Estimated by a model fitted to DFT

surrogate HSE06 run on crystalline InGaZnO4, with Ga and Zn ordered in rows, S at a site normally held by O immediately neighbouring the N_O substitutional defect finished: pair binding energy for a Fermi level at the conduction band's bottom = 0.06 eV
ML-predicted HSE06 run on baddeleyite (ZrO2), substitutional Ti on the Zr site adjacent to Sn at a site normally held by Zr finished: charge-neutral pair binding energy = 0.11 eV
ML-estimated HSE06 run on HfSiO4 (space group I41/amd), Re substituting for Si and substitutional Ta on the Hf site on neighbouring sites finished: binding energy with pair and constituents neutral = 0.99 eV
estimated HSE06 run on zinc-blende GaAs, C_Ga-H_i pair finished: binding energy (positive if they attract) (C_Ga(+1) + H_i(-1) → C_Ga–H_i(0)) = 2.06 eV
surrogate HSE06 run on h-BN (space group P63/mmc), nearest-neighbor pair of Sn on the B site and N on the B site finished: binding energy (positive if they attract) (N_B(+1) + Sn_B(+1) → N_B–Sn_B(+2)) = -0.34 eV
ML-predicted HSE06 run on polar orthorhombic HfO2, Sc substituting for Hf next to N substituting for O finished: energy gain upon N_O(+1) + Sc_Hf(-1) → N_O–Sc_Hf(0) = 0.36 eV
ML-estimated HSE06 run on rock-salt MgO, one Y atom in place of a host Mg atom in the first coordination shell of the H interstitial finished: complex binding energy with E_F at the conduction band's bottom = 0.97 eV
ML-predicted HSE06 run on alpha-Al2O3 (space group R-3c), single F interstitial and Cl substituting for O on neighbouring sites finished: neutral complex dissociation energy = 7.3 eV
surrogate HSE06 run on wurtzite ZnO, Nb atom occupying a Zn site beside substitutional Li on the Zn sublattice finished: binding energy with the Fermi level at the conduction band's bottom = 0.6 eV
ML-estimated HSE06 run on β-gallia (space group C2/m), complex formed by Ca on the Ga site and interstitial vanadium finished: binding energy Eb (positive means attraction) for (Ca_Ga–vanadium_i)^{0} from Ca_Ga^{-} + vanadium_i^{+} = 0.68 eV
surrogate HSE06 run on diamond (C), nearest-neighbour pair of one Be atom in an interstitial position and an interstitial Be atom finished: binding energy of the neutral pair = 1.36 eV
ML-estimated HSE06 run on wurtzite GaN, complex of Sn substituting for Ga and a Li atom at an interstitial site finished: binding energy (positive if they attract) (Sn_Ga(+1) + Li_i(+1) + 2 e⁻ → Sn_Ga–Li_i(0)) = -0.13 eV
ML-predicted HSE06 run on zinc-blende AlAs, nearest-neighbour pair of one Na atom in an interstitial position and one Be atom in an interstitial position finished: defect-pair binding energy for Be_i(+2) + Na_i(+1) → Be_i–Na_i(+3) = -0.67 eV
ML-estimated HSE06 run on tetragonal SrTiO3, Cl substituting for O and one Mn atom in an interstitial position side by side finished: complex binding energy, Cl_O(+1) + Mn_i(0) → Cl_O–Mn_i(+1) = -0.11 eV
surrogate HSE06 run on rhombohedral LaAlO3, Be on Al's site next to Ca on La's site finished: pair binding energy (Be_Al(+2) + Ca_La(-1) → Be_Al–Ca_La(+1)) = 0.51 eV
estimated HSE06 run on Hf0.5Zr0.5O2 in hafnia's polar orthorhombic form, with Hf and Zr in alternate (001) planes, P_Hf-N_i complex finished: neutral binding energy = 3.22 eV